Calculated results with some random noise added

formula; space group; case; functional; result
bixbyite In2O3; Ia-3; Mg on In's site next to Zn on In's site; approximate HSE06; binding energy (positive if they attract) (Mg_In(0) + Zn_In(0) → Mg_In–Zn_In(0)) 1.34 eV
rhombohedral AlLaO3; -; Ca_La–Sr_La; approximate HSE06; transition level above valence band (0/-1) -0.01 eV